# Surrogate-model predictions for materials that may not exist (not calculations)

| compound | space group | system | theory | specific surface energy [J m-2] |
|---|---|---|---|---|
| CsTl2Mo2OF9 | I41/amd | (103) surface | ML-r2SCAN+U | 0.24 |
| intermetallic CuSn2 | Cmcm, No. 63 | (011) slab | ML-r²SCAN | 0.52 |